None of the values below was calculated or measured; each is a machine-learned estimate of what the named method would yield. Some random noise has been added.

The entry for Ge occupying one Si site at the boundary between Si(001) and a film of PtGe2 (remark: an idealized interface) records the surrogate r2SCAN energy of segregation (dopant at the optimal interface site minus dopant in the semiconductor) as about 0.2 eV.
Surrogate r2SCAN | B at an interstitial site at the boundary between Si(110) and a film of ScRh3 (relaxed from COD 2310176) (remark: an idealized interface) | minimum segregation energy (interface minus semiconductor interior, at the most favourable site) | about -3.10 eV
Surrogate r2SCAN segregation energy per atom (most stable interface position minus a position inside the semiconductor) for substitutional Ge at the boundary between Si(001) and a film of Cd (hcp) (remark: an idealized interface): -0.35 eV.
The interface segregation energy (lowest-energy interface site minus semiconductor bulk site) obtained with surrogate r2SCAN for an interstitial F atom at the interface of Sn on Si(110) (remark: an idealized interface) is about -2.11 eV.
For one vanadium atom in an interstitial position at the interface that Si(001) forms with amorphous In0.8Nb0.2O1.7 (remark: an idealized interface; a learned potential made the glass), we find the surrogate r2SCAN interfacial segregation energy (energy at the preferred interface site, taking the semiconductor interior as zero) to be about -0.46 eV.
Checked the surrogate r2SCAN interface segregation energy (lowest-energy interface site minus semiconductor bulk site) for one Ag atom in an interstitial position at the junction of amorphous Ta0.7Ga0.3O2.2 and Si(001) (remark: an idealized interface; a learned potential made the glass) and got about -0.61 eV.
What does surrogate r2SCAN give for the segregation energy per atom (most stable interface position minus a position inside the semiconductor) of Be on the Si sublattice at the interface that SiGe(001) forms with MgY (relaxed from COD 1539461) (remark: an idealized interface)? about -1.1 eV.
As for the Sn-on-Si substitution at the Pt/Si(110) interface (remark: an idealized interface), the best-site segregation energy (interface minus semiconductor interior) with surrogate r2SCAN comes out at about -0.7 eV.
Result for substitutional Mg placed at the BaGe6 (relaxed from COD 4341768)-on-Si(001) interface (remark: an idealized interface), surrogate r2SCAN level, interface segregation energy: about -3.07 eV.
The surrogate r2SCAN functional places the segregation energy (energy change on moving the dopant from inside the semiconductor to its most stable interface site) for the B_i defect at the Si(111) face beneath a layer of Ti3Ga (relaxed from COD 1523233) (remark: an idealized interface) at -3.27 eV.
Method: surrogate r2SCAN; property: best-site segregation energy (interface minus semiconductor interior); structure: Mg at a site normally held by Ge at the buried interface of ZrGe2 (C49)-covered Ge(001) (remark: an idealized interface); value: about -2.0 eV.
The surrogate r2SCAN value of the interface segregation energy (lowest-energy interface site minus semiconductor bulk site) for Sn at a site normally held by Si at the interface of SiGe3(001) with an overlayer of amorphous Al0.7Ca0.3O1.35 (remark: an idealized interface; a learned potential made the glass) is about -0.48 eV.
Surrogate r2SCAN predicts the solute segregation energy (energy with the dopant at its preferred interface site less that with it in the semiconductor) for a single Be atom replacing Ge at the interface that Ge(001) forms with C49-TiSi2 (remark: an idealized interface) to be -1.35 eV.
The surrogate r2SCAN number for the segregation energy per dopant atom of Cu on Si(111) with Li at an interstitial site at the interface (remark: an idealized interface) is -0.3 eV.
For the Ni interstitial located at the Si(110)/Ru boundary (remark: an idealized interface), the segregation energy expected from surrogate r2SCAN is -1.57 eV.
We consider substitutional Mg at an interface site in the amorphous ScTaO4/Si(001) stack (remark: an idealized interface; a learned potential made the glass), for which the surrogate r2SCAN interface segregation energy (referenced to the dopant inside the semiconductor, negative if the best interface site attracts it) is -4.1 eV.
Turning to one N atom in place of a host Si atom at the SiGe(001) face beneath a layer of YSe (remark: an idealized interface), the surrogate r2SCAN interface segregation energy (referenced to the dopant inside the semiconductor, negative if the best interface site attracts it) amounts to -0.3 eV.
The surrogate r2SCAN value of the bulk-to-interface transfer energy (dopant energy at the best interface site minus that in the semiconductor) for a single Al atom replacing Si located at the Si(001)/amorphous Sn0.6Zn0.4O1.6 boundary (remark: an idealized interface; a learned potential made the glass) is -0.8 eV.
